Properties predicted by machine learning for known or invented materials (not simulated directly):

With ML-r²SCAN+rVV10 with HSE06 band edges, we obtain for Fm-3m TbTe(100) on Immm RbO(011) (remark: this method failed a lab check; 4f levels left out) a barrier height ΦBn of 2.7 eV.

With ML-r²SCAN+rVV10 with HSE06 band edges, we obtain for the TaN(10-11) (P-62m)/cubic CaO(100) interface, fit 2 (remark: this method failed a lab check) a barrier height ΦBn of 1.9 eV.

Calculations on corundum-type Ga2O3(0001) covered by Rh(111) with ML-r²SCAN+rVV10 with HSE06 band edges yield a barrier height ΦBn of 2.1 eV.

With ML-r²SCAN, we obtain for a neutral vacancy on the Sr sublattice in Zr2SrBaO6 in I212121 (Sr-rich limit) a formation enthalpy of 9.4 eV.

With ML-HSE06 with spin–orbit coupling, we obtain for the interface of Hg0.3125Mg0.6875S0.0625Se0.9375 with GaAs0.25Sb0.75, pseudomorphic on InAs(001) (remark: this method failed a lab check) a conduction band step from Hg0.3125Mg0.6875S0.0625Se0.9375 to GaAs0.25Sb0.75 of 0.1 eV.

With ML-r²SCAN+rVV10, we obtain for TaN-ended tungsten carbide-type TaN(10−11) covered by Ca(111) (remark: this method failed a lab check) a work of separation of 2.2 J m⁻².

With ML-r²SCAN, we obtain for a (110)-oriented Ge5Mg3 surface in P4/mmm a work function Φ of 4.0 eV.

Calculations on the orthorhombic ZrGe(110)/orthorhombic Ba2ZnSb2(010) interface with ML-r²SCAN+rVV10 with HSE06 band edges (remark: this method failed a lab check) yield a barrier height ΦBn of 0.3 eV.

Calculations on MoO2F2 in P-6 with ML-r²SCAN yield a hole effective mass of 5 mₑ.

With ML-RPBE, we obtain for a (10-10)-oriented V3C2H surface in P6/mmm an adsorption energy of atomic hydrogen at the GGA-RPBE level of -0.4 eV.

Calculations on a-Sb10Al9Se81 with ML-r²SCAN+D3 (remark: a learned potential made the glass) yield a predicted gap without tail states of 1.3 eV.

Calculations on amorphous 82MgO-18SiO2 (mol%) with ML-r²SCAN+rVV10 (remark: a learned potential made the glass) yield an elastic modulus of 119 GPa.

Calculations on amorphous 37.9B2O3-48.5HfO2-13.6Y2O3 (mol%) with ML-r²SCAN (remark: a learned potential made the glass) yield a dielectric constant κ (static) of 11.

With ML-r²SCAN, we obtain for Y8V3Sb2Ru5W6 in R3m a predicted E_gap of 0.0 eV.

With ML-r²SCAN+rVV10, we obtain for Ga10Ca10O19 in P-31m a bulk modulus B0 of 111 GPa.

Calculations on Pt3O2F4 in Cmce with ML-HSE06 yield a predicted E_gap of 0.7 eV.

With ML-r²SCAN, we obtain for the (10-10) surface of YPd2Al in P63/mmc a work function Φ of 3.8 eV.

Calculations on the (001) surface of NaScO2 in I41/amd (from the bulk band edges) with ML-r²SCAN yield an ionization potential of 4.8 eV.

With ML-r²SCAN with HSE06 band edges, we obtain for Zr at the La position in Cu2La2O2TeS in P4mm (growth conditions most conducive to defect formation) (remark: further charges may be stable) a defect formation enthalpy with the Fermi energy at midgap of 1.5 eV.

With ML-r²SCAN, we obtain for Mn8Ti10Ge2N19 in P63/mmc a resistivity ρ at 300 K of 109 μΩ-cm.

Calculations on the interface of β-Al1.25Ga0.75O3 with β-Al0.5In0.5GaO3, pseudomorphic on β-Ga2O3(−201) with an ML model of a dielectric-dependent hybrid with spin–orbit coupling (remark: this method failed a lab check) yield a valence band step from β-Al0.5In0.5GaO3 to β-Al1.25Ga0.75O3 of -0.7 eV.

Calculations on Pt2Y5 in C2/c with ML-r²SCAN yield a predicted E_gap of 0.0 eV.

Calculations on NiCoCa4 in Pmc21 with ML-r²SCAN, quasi-harmonic to first order yield an average linear CTE at 300 K (r2SCAN) of 17 ×10⁻⁶ K⁻¹.

With ML-r²SCAN, we obtain for Zr8SbIrRu6 in Pbam a shear modulus of 72 GPa.